Rough figures, taken from calculations and perturbed at random.

The value we adopt for the approximate r2SCAN unrelaxed work of separation of the interface between crystalline VWC2 and a-HfO2, with 7 O/nm² at the interface (remark: a learned potential made the glass) is 2.81 J/m².
The approximate r2SCAN+rVV10 with HSE06 band edges value of the conduction offset (film less substrate) for La2Hf2O7(110) grown on BaMg2P2(0001) is 0.75 eV.
Note on C2/c Y2GeO5(20-1) on R3m ZrCl2(0001): valence offset (film less substrate) with approximate r2SCAN+rVV10 with HSE06 band edges is about -2.76 eV.
Within the approximate r2SCAN approximation, the transition level above valence band (+1/0) for the Mg_B–v_N pair in hexagonal boron nitride takes the value 0.7 eV.
For Pd alloyed with Sr (T = 400 K), we find the approximate r2SCAN free energy of segregation to grain boundaries to be -1.24 eV.
For Ta-vacancy-assisted migration of Ta-site Al in WC-type tantalum nitride (remark: 2 of the search's elastic bands or relaxations gave no result, which could hide a lower path), the top of the highest hop in which the guest moves expected from approximate r2SCAN is 1.04 eV.
Our approximate r2SCAN+rVV10 with HSE06 band edges estimate of the electron barrier from the lower sheet into the upper for MoSSe on PtTeS is about 1.7 eV.
With exchange and correlation described by approximate r2SCAN, the lowest energy found relative to the nearest pair (charge -2, 4.37 Å apart) for B on Al's site next to Li on Al's site in wurtzite AlN (P63mc) is about 0.2 eV.
When a (20-21) Ru GB with O solute in interstitial void 1 is treated with approximate r2SCAN (VASP, on a learned potential's structure, coarse mesh), the segregation energy per defect is about -1.3 eV.
For the AlxGa1−xSb (x = 0.6875)/AlSb heterojunction (substrate: AlSb(110)), we find the approximate HSE06 + spin-orbit coupling hole barrier from the first layer into the second to be about 0.15 eV.
[approximate HSE06] The metastable transition level below conduction band (+2/+1) for the point defect Cl_O in monoclinic zirconium dioxide (P2_1/c, no. 14) is 4.9 eV.
Within the approximate r2SCAN+rVV10 with HSE06 band edges approximation, the electron barrier from the lower sheet into the upper for a MoxW1−xS2 (x = 0.25)/WS2 van der Waals heterostructure takes the value 0.0 eV.
